Machine-learning estimates for materials that may not exist

Q: What does ML-r2SCAN give for tetragonal Pd<sub>6</sub>PtBi(211) surface (space group P4/mmm)?
A: The surface energy is 1.35 J/m².

Task: estimate the ML-r2SCAN result for the (104) surface of MoCrIr6 (space group P4/mmm).
Answer: surface energy 2.77 J/m²

Task: estimate the ML-r2SCAN+rVV10 result for triclinic C<sub>24</sub>H<sub>18</sub>N<sub>6</sub>(101) surface (space group P-1).
Answer: surface energy 0.14 J/m²

Q: What does ML-r2SCAN give for tetragonal SmRhIrGe<sub>2</sub>(101) surface (space group P4/nmm)?
A: The surface energy is 1.54 J/m².